# Output of a DFT surrogate for real and hypothetical materials

compound, symmetry, method, phonon free energy F_ph(600 K) [meV atom⁻¹]
tetragonal Cs2IrBr4Cl2, I4/mmm, ML-r2SCAN+rVV10, -231
Na2MoO3(SeO3), P213, ML-r²SCAN, -64
monoclinic KSmCoWO6, P21, ML-r2SCAN+U, -65
orthorhombic KHSeO4, P212121, ML-r²SCAN, -29